Rough figures, taken from calculations and perturbed at random

| Formula | Symmetry | System | Functional | Remark | Result |
|---|---|---|---|---|---|
| zinc-blende GaAs | F-43m | Ga_As-Ga_As pair | approximate HSE06 | - | neutral-state association energy 1.11 eV |
| β-Ga2O3 | - | Cl at an O site next to Mg substituting for Ga | approximate HSE06 | - | neutral-state association energy 3.89 eV |
| wurtzite GaN | P63mc | Fe replacing a Ga atom next to Zn at a Ga site | approximate HSE06 | - | stabilization energy of the pair in Fe_Ga(0) + Zn_Ga(-1) → Fe_Ga–Zn_Ga(-1) -0.47 eV |
| HfO2 | Pca21 | La on Hf's site next to Ta on Hf's site | approximate HSE06 | some electrons of La_Hf–Ta_Hf(-5) may be the host's own; La_Hf–Ta_Hf(-5) may not be converged; some electrons of Ta_Hf(-4) may be the host's own | stabilization energy of the pair in La_Hf(-1) + Ta_Hf(-4) → La_Hf–Ta_Hf(-5) -0.28 eV |
| wurtzite ZnO | - | extra, interstitial Zn atom beside substitutional N on the O sublattice | approximate HSE06 | - | binding energy of the pair in charge state +2 0.47 eV |
| Hf0.5Zr0.5O2 in hafnia's polar orthorhombic form, with Hf and Zr in alternate (001) planes | - | La_Hf-V_O pair | approximate HSE06 | - | pair binding energy for a Fermi level at mid-gap 1.12 eV |
| 4H-SiC | - | S on the C sublattice immediately neighbouring substitutional P on the C site | approximate HSE06 | - | energy lowering upon pairing, P_C(+1) + S_C(0) + e⁻ → P_C–S_C(0) 0.14 eV |
| HfSiO4 | I41/amd | nearest-neighbour configuration of an empty O lattice site and one H atom in an interstitial position | approximate HSE06 | - | binding energy (positive if they attract) (v_O(+2) + H_i(+1) → v_O–H_i(+3)) 0 eV |
| rock-salt MgO | - | N at an O site beside N at an O site | approximate HSE06 | - | binding energy (positive if they attract) (between neutral defects) -0.12 eV |
| bulk 2H-MoS2 | - | complex of the C-on-S substitution and substitutional F on the S site at nearest-neighbour separation | approximate HSE06 | - | binding energy (positive if they attract) (Fermi level at mid-gap) 0.84 eV |
| α-Al2O3 | - | single N atom replacing O immediately neighbouring substitutional Mg on the Al site | approximate HSE06 | - | fixed-charge binding energy for Mg_Al(-1) + N_O(+2) → Mg_Al–N_O(+1) 1.03 eV |
| α-quartz SiO2 | - | nearest-neighbour pair of substitutional Hf on the Si site and N substituting for O | approximate HSE06 | - | pair binding energy (Hf_Si(0) + N_O(-1) → Hf_Si–N_O(-1)) 0.14 eV |
| alpha-SnO | P4/nmm | substitutional nitrogen on the oxygen sublattice next to a vacancy on the oxygen site | approximate HSE06 | - | binding energy, neutral complex from neutral partners 0.23 eV |
| c-In2O3 | - | complex of a C_O substitution and fluorine replacing an oxygen atom | approximate HSE06 | the host may rearrange around C_O–F_O(+5); C_O–F_O(+5) may not be converged; C_O(+6) may not be converged | binding energy (positive if they attract) (Fermi level at mid-gap) -1.09 eV |
| CaF2 | Fm-3m | La_Ca-Y_Ca pair | approximate HSE06 | the host may rearrange around La_Ca–Y_Ca(-1); the host may rearrange around Y_Ca(-1) | binding energy for La_Ca(0) + Y_Ca(-1) → La_Ca–Y_Ca(-1) 1.27 eV |
| zircon-type ZrSiO4 | - | complex of Y at a Zr site and Y replacing a Zr atom | approximate HSE06 | - | binding energy of the pair in charge state -1 -0.18 eV |
| wurtzite AlN | - | Zr_Al substitutional defect directly beside Zr occupying one Al site | approximate HSE06 | - | binding energy (positive if they attract) (Zr_Al(+1) + Zr_Al(+1) → Zr_Al–Zr_Al(+2)) -0.36 eV |
| zinc-blende BN | - | carbon atom occupying a boron site next to a boron vacancy | approximate HSE06 | v_B(-3) may not be converged | fixed-charge binding energy for C_B(+1) + v_B(-3) → C_B–v_B(-2) 1.97 eV |
| rhombohedral LaAlO3 | R-3c | vacant Al site beside Sr in place of one La atom | approximate HSE06 | the host may rearrange around Sr_La–v_Al(+1); a lower state of Sr_La–v_Al(+1) may be missing; the host may rearrange around v_Al(+2); a lower state of v_Al(+2) may be missing | binding energy (attraction positive) for Sr_La(-1) + v_Al(+2) → Sr_La–v_Al(+1) 1.09 eV |
| zinc-blende ZnS | F-43m | Al substituting for Zn and a single Al atom replacing Zn on neighbouring sites | approximate HSE06 | - | binding energy (positive if they attract) (Fermi level at the conduction band's bottom) 0.36 eV |
| germanium | - | interstitial fluorine next to a H_i interstitial | approximate HSE06 | - | binding energy with the Fermi level at mid-gap 0.86 eV |
| bulk 2H-WSe2 | - | nearest-neighbor pair of a rhenium atom occupying a tungsten site and substitutional chlorine on the selenium sublattice | approximate HSE06 | the donor level of Re_W is probably too deep | Fermi-level-dependent binding energy at the valence band's top -1.05 eV |
| β-Si3N4 | P63/m | 1NN complex of Ti on the Si sublattice with Ge substituting for Si | approximate HSE06 | - | pair binding energy at total charge 0 -0.4 eV |
| orthorhombic Si2N2O | - | vacancy of O next to a vacancy of O | approximate HSE06 | v_O–v_O(+4) may not be converged | binding energy (positive if they attract) (v_O(+2) + v_O(+2) → v_O–v_O(+4)) -2.06 eV |